Machine-learning estimates for real and hypothetical materials (not first-principles results).

Crystal  Theory  Remark  Electron barrier [eV]
Ti3Al(0001) on a BaMg2Sb2(0001) substrate  ML-r2SCAN+rVV10 with HSE06 band edges  this method failed a lab check  0.19